Machine-learning estimates, not calculations

Crystal  Functional  Remark  Result
rhodium(001) deposited on nickel germanide (011) (MnP type)  surrogate r2SCAN+rVV10  this method has passed no lab check, and failed one on pairs that react  work of separation (WoS) 3.73 J/m²
film of cubic barium stannate (110) on orthorhombic strontium zirconate (001)  surrogate r2SCAN+rVV10  -  work of interfacial separation 3.26 J/m²
Pnma NaMgF3(001) on P42/mnm MgH2(100)  surrogate r2SCAN+rVV10  -  work of interfacial separation 1.26 J/m²
Sb(0001) on NiGe(111) (MnP structure)  surrogate r2SCAN+rVV10  this method has passed no lab check, and failed one on pairs that react  work of separation (WoS) 0.85 J/m²
film of trigonal calcium metaantimonate (10-12) on β-NaN3(01-12)  surrogate r2SCAN+rVV10  -  work of interfacial separation 0.71 J/m²
film of antiperovskite potassium auride oxide (110) on tetragonal potassium tetrachloropalladate(II) (100)  surrogate r2SCAN+rVV10  -  work of interfacial separation 0.62 J/m²
film of hexagonal Hf3Al3C5(0001) on tetragonal CoPt(100)  surrogate r2SCAN+rVV10  -  work of interfacial separation 3.37 J/m²
Fd-3m ScNi2(111) on Im-3m W(100)  surrogate r2SCAN+rVV10  -  work of interfacial separation 4.92 J/m²
film of L12 CuAu3(110) on orthorhombic lanthanum scandate (100)  surrogate r2SCAN+rVV10  this method failed a lab check: work of separation  work of interfacial separation 1.47 J/m²
film of cubic lanthanum(111) on tetragonal titanium diantimonide (101)  surrogate r2SCAN+rVV10  -  work of interfacial separation 2.29 J/m²
film of orthorhombic Y4C5(010) on bcc molybdenum(100)  surrogate r2SCAN+rVV10  -  work of interfacial separation 4.04 J/m²
P4/mmm NbIr(100) on Pnma CaZrO3(100)  surrogate r2SCAN+rVV10  this method failed a lab check: work of separation  work of interfacial separation 2.36 J/m²
film of hexagonal Hf5Si3(10-10) on orthorhombic yttrium monosilicide (010)  surrogate r2SCAN+rVV10  -  work of interfacial separation 2.37 J/m²
film of tetragonal Sr2Nb5O9(001) on fcc silver(111)  surrogate r2SCAN+rVV10  -  work of interfacial separation 1.15 J/m²
film of fcc actinium(110) on hexagonal tantalum diboride (10-11)  surrogate r2SCAN+rVV10  -  work of interfacial separation 2.12 J/m²
film of tetragonal molybdenum dioxide (100) on orthorhombic CaTi2O4(010)  surrogate r2SCAN+rVV10  -  work of interfacial separation 2.23 J/m²
film of hexagonal Ta3AlC2(0001) on tetragonal Ir3Si(101)  surrogate r2SCAN+rVV10  -  work of interfacial separation 6.38 J/m²
film of hexagonal scandium diboride (10-11) on hexagonal Nb3Se4(10-10)  surrogate r2SCAN+rVV10  -  work of interfacial separation 1.68 J/m²
film of β-Mo2N(001) on cubic iron rhodium (100)  surrogate r2SCAN+rVV10  -  work of interfacial separation 4.68 J/m²
P6/mmm NbB2(10-11) on P63/mmc Co(0001)  surrogate r2SCAN+rVV10  -  work of interfacial separation 4.28 J/m²
film of monoclinic molybdenum dioxide (100) on rhombohedral sodium nitrate (0001)  surrogate r2SCAN+rVV10  this method failed a lab check: work of separation  work of interfacial separation 0.91 J/m²
I4/mmm WSi2(101) on I4/mmm Ba2ZrO4(001)  surrogate r2SCAN+rVV10  this method failed a lab check: work of separation  work of interfacial separation 1.38 J/m²
I41/amd YSi2(103) on I4/mmm La2BiO2(103)  surrogate r2SCAN+rVV10  -  work of interfacial separation 1.44 J/m²
film of zinc-blende aluminum antimonide (100) on cubic copper(I) iodide (100)  surrogate r2SCAN+rVV10  -  work of interfacial separation 0.97 J/m²